These calculated values have been blurred a little, so none is exact

| Formula | System | Theory | Remark | ε(-1/-3) − E_v [eV] |
|---|---|---|---|---|
| monoclinic hafnium dioxide | complex formed by La at the Hf position and Mg at the Hf position | approximate HSE | the host may rearrange around La_Hf–Mg_Hf(-1) | 2.06 |